Within ML-DFT (r2SCAN), the (311) surface of TaPt$_2$ in Fd-3m, #227 is found to have a surface energy of 2.16 J/m2.
The (111) surface of TlBiS2 in Fd-3m was studied in ML-DFT (r2SCAN), where its surface energy equals 0.23 J/m2.
Within ML-DFT (r2SCAN), the (100) surface of GdMgB$_6$Ru$_5$Rh$_3$ in Pmma, #51 is found to have a surface energy of 2.23 J/m2.
The (011) surface of Pt3Zn2Ga in Pmmm was studied in ML-DFT (r2SCAN), where its surface energy equals 1.38 J/m2.
The (01-15) surface of Ba$_3$MgTe$_4$ in R-3m, #166 was studied in ML-DFT (r2SCAN), where its surface energy equals 0.30 J/m2.
Within ML-r²SCAN+rVV10, the (100) surface of Nb3AgSe8 in Cm is found to have a surface energy of 0.21 J/m2.
Within ML-DFT (r2SCAN), the (0001) surface of ScZr$_2$Co in R3m, #160 is found to have a surface energy of 1.41 J/m2.
Within ML-DFT (r2SCAN), the (110) surface of SbCu3Pb4O12 in Im-3 is found to have a surface energy of 0.51 J/m2.
The (211) surface of Ca$_3$Nb$_4$O$_{12}$ in Im-3m, #229 was studied in ML-r²SCAN+rVV10, where its surface energy equals 1.39 J/m2.
Within ML-DFT (r2SCAN), the (114) surface of MnPt2Cd in I4/mmm is found to have a surface energy of 1.54 J/m2.
The (001) surface of TiGaSiGeN$_5$ in P2$_1$/m, #11 was studied in ML-DFT (r2SCAN), where its surface energy equals 0.78 J/m2.
The (110) surface of ZnSrRe$_2$O$_6$ in Fm-3m, #225 was studied in ML-DFT (r2SCAN), where its surface energy equals 1.44 J/m2.
Within ML-r²SCAN+rVV10, the (001) surface of ZrTi2Ge in P42/n is found to have a surface energy of 2.13 J/m2.
The (110) surface of ordered MgAs$_{0.5}$P$_{0.5}$ in P2$_1$2$_1$2$_1$, #19 was studied in ML-DFT (r2SCAN), where its surface energy equals 0.71 J/m2.
The (311) surface of TaRh$_6$Tl$_5$ in Cmmm, #65 was studied in ML-DFT (r2SCAN), where its surface energy equals 1.04 J/m2.
The (01-18) surface of ordered ZnTe$_{0.25}$Se$_{0.75}$ in R-3m, #166 was studied in ML-DFT (r2SCAN), where its surface energy equals 0.21 J/m2.